compound  theory  remark  ΔVT [V]
amorphous SiO2/HfO2 stack with an oxide layer whose cations are 75% tungsten and 25% bismuth  ML-r2SCAN  a learned potential made the glass; this method failed a lab check; the HfO2 is largely crystalline  -0.396
amorphous SiO2/HfO2 stack with an oxide layer whose cations are 75% gadolinium and 25% lanthanum  ML-r2SCAN  a learned potential made the glass; this method failed a lab check; the HfO2 is largely crystalline  -0.506
amorphous SiO2/HfO2 stack with an oxide layer whose cations are 75% dysprosium and 25% indium  ML-r2SCAN  a learned potential made the glass; this method failed a lab check; the HfO2 is largely crystalline  -0.316
amorphous SiO2/HfO2 stack with an oxide layer whose cations are 75% radium and 25% dysprosium  ML-r2SCAN  a learned potential made the glass; this method failed a lab check; the HfO2 is largely crystalline  -0.944
amorphous SiO2/HfO2 with an oxide layer of 75% Ge and 25% Nb  ML-r2SCAN  a learned potential made the glass; this method failed a lab check; the HfO2 is largely crystalline  -0.105
amorphous SiO2/HfO2 with an oxide layer of 75% Yb and 25% Ce  ML-r2SCAN  a learned potential made the glass; this method failed a lab check; the HfO2 is largely crystalline  -0.298
amorphous SiO2/HfO2 stack with an oxide layer whose cations are 75% dysprosium and 25% zirconium  ML-r2SCAN  a learned potential made the glass; this method failed a lab check; the HfO2 is largely crystalline  -0.311
amorphous SiO2/HfO2 stack with an oxide layer whose cations are 50% sodium and 50% niobium  ML-r2SCAN  a learned potential made the glass; this method failed a lab check; the HfO2 is largely crystalline  -1.029
amorphous SiO2/HfO2 stack with an oxide layer whose cations are 75% vanadium and 25% molybdenum  ML-r2SCAN  a learned potential made the glass; this method failed a lab check; the HfO2 is largely crystalline  -0.239
amorphous SiO2/HfO2 stack with an oxide layer whose cations are 50% magnesium and 50% scandium at a combined areal density of 3.6×10¹⁴ cm⁻²  ML-r2SCAN  a learned potential made the glass; this method failed a lab check; the HfO2 is largely crystalline  -0.256
amorphous SiO2/HfO2 stack with an oxide layer whose cations are 75% strontium and 25% indium  ML-r2SCAN  a learned potential made the glass; this method failed a lab check; the HfO2 is largely crystalline  -0.985
amorphous SiO2/HfO2 with an oxide layer of 50% Hg and 50% Ra  ML-r2SCAN  a learned potential made the glass; this method failed a lab check; the HfO2 is largely crystalline  -1.188